Estimates, from a fitted model

For each compound: ML-estimated volume per atom [Å³]; ML-estimated thermal conductivity [W/(m K)]; ML-estimated elastic modulus [GPa]
Lu3RhC, 19.84 4.1 123
BaSbBrO2, 22.1 1.2 48.5
I6Pb5Se2, 36.4 0.37 26.1
TiReBi, 20.1 6.1 118
NaZn2H2C3P3O (#61), 16.32 1.7 33.1
Pd0.92Ni0.08, 14.53 66 148
LaIn2CuPt8, 16.96 19 168
MnP4H24S2C6O14, 9.69 1.5 27.5
Na2BeCl4 (sodium tetrachloroberyllate), 22.3 1.4 24.9
NaSr4CuO4(CO3)2 (I-42m), 13.10 1.9 91
Na2Sb4O11, 12.05 7.6 174
PrCo2O5, 11.52 3.8 163
Cs2Rb2N10O17, 15.46 1.2 23.9
Dy1.9Tm0.1O3, 15.03 6.1 174
Ag2P11H3, 17.78 2.4 46.1
RbPH2S2 (#62), 22.2 1.2 15.0
Pb2Co2ClF7, 15.05 1.2 63
Hg0.25Cd0.75S, 25.1 2.5 47.1
PH4IO4, 13.55 1.4 23.1
LaH5C12N2F4, 12.12 2.8 20.1
Ca31Al20, 29.8 7.3 48.3
Cs3SmCl6, 38.9 0.62 18.3
K3Ta2HO9, 15.15 1.5 54
Ca2Y2Ge4H2CO16, 12.15 1.9 102
VPb2Se2BrO8, 16.26 0.9 52
Sr3Ga4Er2O12, 13.66 2.8 147
Cs2Li2W3O12, 17.55 1.3 36.9
Hf2Ta8C9N, 11.33 24 482
Ba4NaGa5Se12, 28.1 0.66 43.5
Ba2SiTe2Pb2Se6, 31.5 0.46 35.9
Li0.7Rb0.3InI4, 41.6 0.48 14.3
Si7H2BrNOF4 (#2), 16.62 1.9 23.7